compound & space group & system & functional & remark & result \\
\hline
Mn2Fe2Sb3 & R-3 & - & ML-r²SCAN, from the Fermi surface & - & ⟨ω$_{p}$⟩ 2.86 eV \\
ordered Zr$_{0.9375}$Ti$_{0.0625}$O$_{2}$ & P1 & - & ML-HSE06 hybrid DFT & - & predicted energy band gap 4.79 eV \\
a-Ge$_{30}$As$_{17}$Sb$_{37}$Se$_{16}$ & - & - & ML-r²SCAN+rVV10 & a learned potential made the glass & elastic modulus (E) 36.3 GPa \\
SrCdAs$_{2}$O$_{7}$ & P2$_{1}$/m & - & ML-r2SCAN meta-GGA & - & hole effective mass m$_{p}$* 4.5 m_0 \\
amorphous 28.2Al$_{2}$O$_{3}$·30.8ZrO$_{2}$·21.8HfO$_{2}$·19.2SiO$_{2}$ & - & - & ML-r²SCAN+rVV10 & a learned potential made the glass & elastic modulus (E) 132 GPa \\
BaMoO$_{2}$F$_{4}$ & P1 & missing F atom & ML-DD-RSH-CAM & further charges may be stable & (+/0) level relative to the valence band maximum 5.22 eV \\
TiPtTe$_{4}$ homobilayer & - & - & ML-r²SCAN+rVV10 & this method failed a lab check & reversible work of separation per unit interface area 0.371 J m⁻² \\
Hf$_{4}$PC$_{2}$N (01$\bar{1}$5) surface & R$\bar{3}$m & - & ML-r2SCAN meta-GGA & - & workfunction 3.45 eV \\